## Al6 Ga4 Ni5 Ti12 V18 (P$\bar{1}$, #2)
ML-DFT-r2SCAN results
formation energy: -0.28 eV per atom

## amorphous Al$_{0.74}$Hf$_{0.12}$Si$_{0.1}$Ta$_{0.04}$O$_{x}$
ML-r2SCAN with HSE06's shift results
remark: a learned potential made the glass; this method failed a lab check
predicted Tauc gap: 5.63 eV

## C2 Li12 Ni5 O26 Pd3 (Cmme, #67)
ML-r2SCAN+U results
bulk modulus: 111 GPa

## Cl6 Ga2 Hg3 S2 Tl2 (P$\bar{1}$, #2)
ML-DFT-r2SCAN results
electronic permittivity by r2SCAN: 4.38

## La2AgSbTe5 (Cmc21)
ML-DFT-r2SCAN results
predicted band gap: 0.56 eV

## PdCoO$_2$ contact to Si (111)
ML-r2SCAN with HSE06 band edges results
remark: this method failed a lab check
electron barrier: 0.21 eV

## bilayer ZrTeSe
ML-r2SCAN+rVV10 results
remark: this method failed a lab check
work of separation: 0.295 J/m²

## Al3 Cu1 (10$\bar{1}$2) (P6$_3$/mmc, #194)
ML-DFT-r2SCAN results
work function: 4.22 eV

## Y2S3 (C2/c), at 300 K
ML-DFT-r2SCAN results
isotopically pure lattice thermal conductivity: 3.9 W/(m K)

## F-43m TiCoSb(110) on P63/mmc WSe2(0001)
ML-r2SCAN+rVV10 results
remark: this method failed a lab check
work of separation: 0.60 J/m²

## cobalt containing dissolved nitrogen at 400 kelvin
ML-DFT-r2SCAN results
free energy of segregation to grain boundaries: -0.70 eV

## Ca2 F8 Li1 (P$\bar{1}$, #2)
ML-DFT-r2SCAN results
hole mass: 8.0 m_e

## Ba3Sr2Sn2N6 (C2/c)
ML-DFT-HSE06 results
formation energy: -0.44 eV per atom

## Mg1 O6 Sr2 Te1 (Fm$\bar{3}$m, #225)
ML-DFT-HSE06 results
predicted band gap: 4.57 eV

## Al1 Fe1 O8 V2 (C2/m, #12)
ML-r2SCAN+U results
remark: without LO-TO splitting
highest zone-center phonon: 980 cm⁻¹

## Ir1 Sr6 Zn1 (C2/m, #12), neutral Sr-site vacancy ($\mathrm{V_{Sr}}$), Sr-rich
ML-DFT-r2SCAN results
formation energy: 1.26 eV